Surrogate-model predictions

At the ML-estimated r²SCAN+rVV10 level, a film of C15 YRh$_{2}$(110) on cubic Laves phase PrPt$_{2}$(110) shows a work of separation of 4.22 J m⁻².
At the ML-estimated r²SCAN+rVV10 level, a film of cubic CoSi$_{2}$(111) on cubic MgAu(100) shows a work of separation of 2.41 J m⁻².
According to ML-estimated r²SCAN+rVV10, Ce(111) on TaC(001) (rock salt structure) (remark: this method has passed no lab check, and failed one on pairs that react) has a work of separation of 2.76 J m⁻².
According to ML-estimated r²SCAN+rVV10, Fm-3m Au(111) on R-3 La4Ti3O12(0001) (remark: this method failed a lab check: work of separation) has a work of separation of 0.73 J m⁻².
According to ML-estimated r²SCAN+rVV10, a film of cubic PtP$_{2}$(110) on monoclinic ZnV$_{2}$O$_{6}$(201) has a work of separation of 0.8 J m⁻².
According to ML-estimated r²SCAN+rVV10, a film of orthorhombic Zr$_{3}$AlN(001) on trigonal Ta$_{2}$C(10-10) has a work of separation of 4.62 J m⁻².
According to ML-estimated r²SCAN+rVV10, a film of orthorhombic BaCO$_{3}$(001) on cubic Ge(100) has a work of separation of 0.25 J m⁻².
According to ML-estimated r²SCAN+rVV10, P6/mmm HfB2(10-11) on I4/mmm MoSi2(110) has a work of separation of 3.81 J m⁻².
According to ML-estimated r²SCAN+rVV10, a film of wurtzite CuI(10-10) on orthorhombic BaBr$_{2}$(100) has a work of separation of 0.22 J m⁻².
At the ML-estimated r²SCAN+rVV10 level, a film of hcp Os(10-10) on orthorhombic W$_{2}$C(101) shows a work of separation of 5.24 J m⁻².
According to ML-estimated r²SCAN+rVV10, R-3m RbSmO2(0001) on I41/amd GdVO4(100) has a work of separation of 0.52 J m⁻².
At the ML-estimated r²SCAN+rVV10 level, a film of tetragonal TiAl(101) on monoclinic Cu$_{2}$SiS$_{3}$(010) (remark: this method failed a lab check: work of separation) shows a work of separation of 2.1 J m⁻².
According to ML-estimated r²SCAN+rVV10, a film of orthorhombic Ag$_{2}$BaSnS$_{4}$(001) on cubic BaTe(100) has a work of separation of 0.6 J m⁻².
At the ML-estimated r²SCAN+rVV10 level, a film of fcc Au(110) on cubic KCl(100) (remark: this method failed a lab check: work of separation) shows a work of separation of 0.42 J m⁻².
According to ML-estimated r²SCAN+rVV10, a film of AuCu3-type TmIn$_{3}$(100) on tetragonal V$_{8}$N(100) has a work of separation of 3.44 J m⁻².
According to ML-estimated r²SCAN+rVV10, a film of trigonal HfS$_{2}$(0001) on trigonal SrMg$_{2}$Sb$_{2}$(0001) has a work of separation of 0.48 J m⁻².
According to ML-estimated r²SCAN+rVV10, a film of cubic La(100) on C15 YPt$_{2}$(100) has a work of separation of 3.03 J m⁻².
At the ML-estimated r²SCAN+rVV10 level, a film of β-Ta$_{2}$N(0001) on tetragonal BaTe$_{3}$(101) (remark: this method failed a lab check: work of separation) shows a work of separation of 2.91 J m⁻².
According to ML-estimated r²SCAN+rVV10, a film of cubic LaSn$_{3}$(111) on orthorhombic SrZnO$_{2}$(001) (remark: this method failed a lab check: work of separation) has a work of separation of 1.6 J m⁻².
According to ML-estimated r²SCAN+rVV10, C2/m TaSb2(001) on I-42d CdSnAs2(110) (remark: this method failed a lab check: work of separation) has a work of separation of 1.89 J m⁻².
According to ML-estimated r²SCAN+rVV10, a film of orthorhombic Li$_{2}$PdO$_{2}$(011) on rhombohedral ZnTiO$_{3}$(10-14) has a work of separation of 0.78 J m⁻².
According to ML-estimated r²SCAN+rVV10, a film of monoclinic TaS$_{3}$(10-2) on body-centered tetragonal In(101) has a work of separation of 0.37 J m⁻².
According to ML-estimated r²SCAN+rVV10, a film of orthorhombic NiGe(101) on antifluorite Na$_{2}$O(111) (remark: this method failed a lab check: work of separation) has a work of separation of 0.87 J m⁻².
At the ML-estimated r²SCAN+rVV10 level, Pnma CaH2(001) on P-3m1 Cs2PtC2(10-10) shows a work of separation of 0.55 J m⁻².